Machine-learning estimates, not calculations

surrogate r²SCAN+rVV10 gives Mg (101̄0)/Nb₄N₅ (100) a separation work of 2 J m⁻².

surrogate r²SCAN+rVV10 gives PdAs₂ (100)/V₃B₄ (110) a separation work of 2.59 J m⁻².

surrogate r²SCAN+rVV10 predicts that CuZn(110) on ZnO(10−10) (wurtzite structure) (remark: this method failed a lab check: a work of adhesion's change between two substrates) has an ideal work of separation (W_sep) of 1.4 J m⁻².

surrogate r²SCAN+rVV10 predicts that PtAl (111)/ZrPtGe (001) has a separation work of 3.76 J m⁻².